Machine-learning estimates for possibly hypothetical materials (not first-principles results)

ML-r²SCAN shifted to the HSE06 gap predicts that Y2MnScS6 (P21/c) has an index of refraction at 589 nm of 3.05.
ML-r²SCAN+rVV10 shifted to the HSE06 gap gives Br2H5N2I (Cmc21) an index of refraction at 589 nm of 2.04.
ML-r²SCAN+rVV10 shifted to the HSE06 gap predicts that SrMg2Ga4Ge3Se12 (Pmn21) has an index of refraction at 589 nm of 2.96.
ML-r²SCAN+rVV10 shifted to the HSE06 gap gives Zr4Mn7Sn14Te8S32 (P1) an index of refraction at 589 nm of 3.86.
ML-r²SCAN+rVV10 shifted to the HSE06 gap predicts that RbAuPSe2S (C2/m) has an index of refraction at 589 nm of 2.67.
ML-r²SCAN+rVV10 shifted to the HSE06 gap predicts that C16H30N4O2Cr2 (P-1) has an index of refraction at 589 nm of 1.81.
ML-r²SCAN shifted to the HSE06 gap predicts that LiGa2TaN4 (I-42m) has an index of refraction at 589 nm of 2.40.
ML-r²SCAN shifted to the HSE06 gap predicts that Na2LiGaP2 (Ibam) has an index of refraction at 589 nm of 3.04.
ML-r²SCAN+U shifted to the HSE06 gap predicts that Pb2Fe22O33 (P1) has an index of refraction at 589 nm of 2.48.
ML-r²SCAN+rVV10 shifted to the HSE06 gap predicts that K2AcYS4 (P-6m2) has an index of refraction at 589 nm of 2.20.
ML-r²SCAN shifted to the HSE06 gap gives La2ScInO6 (P21/c) an index of refraction at 589 nm of 2.07.
ML-r²SCAN shifted to the HSE06 gap gives Fr3LaNb2O8 (P-3m1) an index of refraction at 589 nm of 1.86.